Machine-learning estimates, not calculations

Crystal  Symmetry  System  Method  Remark  Result
h-BN  P63/mmc  Sn on B's site next to W on B's site  surrogate HSE06  shallow levels aren't counted  transition level below conduction band (+1/0) 2.85 eV
anatase TiO2  -  nearest-neighbor pair of interstitial Na and Ga in place of one O atom  estimated HSE06  shallow levels aren't counted  ε(+1/0) measured down from the conduction band edge 0.8 eV
zircon-type HfSiO4  -  Mg_Hf-Hf_i complex  ML-predicted HSE06  shallow levels aren't counted  charge transition level (-1/-2) below the conduction band minimum 0.73 eV
B3 AlAs  -  complex of Be substituting for Al and Br at an As site  ML-predicted HSE06  shallow levels aren't counted  ε(+1/-1) measured down from the conduction band edge 0.3 eV
m-ZrO2  -  1NN complex of Ni substituting for Zr with Sr substituting for Zr  estimated HSE06  shallow levels aren't counted  depth of the -3/-4 level below the CBM 3 eV
corundum (Al2O3)  -  Hf atom occupying an Al site paired with Y on the Al site  surrogate HSE06  shallow levels aren't counted  +2/+1 transition level relative to the CBM (downward) 7.99 eV
monoclinic HfO2  -  extra Cu atom between lattice sites in the first coordination shell of a vacancy on the O sublattice  estimated HSE06  shallow levels aren't counted  +4/+3 level below the conduction band minimum 4.16 eV
crystalline InGaZnO4, with Ga and Zn ordered in rows  -  Ta at a Zn site next to Ta substituting for Zn  estimated HSE06  shallow levels aren't counted  depth of the +4/+3 level below the CBM 0.73 eV